Learned estimates of DFT results for possibly hypothetical materials (not calculations):

Compound & Space group & Method & Bulk modulus divided by modulus of rigidity \\
\hline
TiIn$_{7}$ & Fm$\bar{3}$m & ML-DFT-r2SCAN & 5.63 \\
NaTi2NbC6N2 & P2/m & ML-DFT-r2SCAN & 1.60 \\
BeGa$_{2}$SnAs$_{4}$ & I$\bar{4}$2m & ML-r2SCAN+rVV10 & 1.51 \\
Co$_{4}$ZnPd$_{3}$ & Cmmm & ML-r2SCAN+rVV10 & 2.67 \\